Surrogate-model predictions

Pm3̄m LaZn (110) with an I4/mmm Gd₂BiO₂ (103) overlayer; surrogate r2SCAN+rVV10; work of separation: 1.7 J/m²
AgMg(110) on Ga2O3(010) (β-gallia structure); surrogate r2SCAN+rVV10 (remark: this method failed a lab check: a work of adhesion's change between two substrates); work of separation: 2.3 J/m²
Pm3̄m TmMg (110) with a Pbam Ti₉Se₂ (010) overlayer; surrogate r2SCAN+rVV10; work of separation: 2.3 J/m²
P6₃/mmc Nb₂GaC (0001) with a Fd3̄m LaPt₂ (111) overlayer; surrogate r2SCAN+rVV10; work of separation: 3.6 J/m²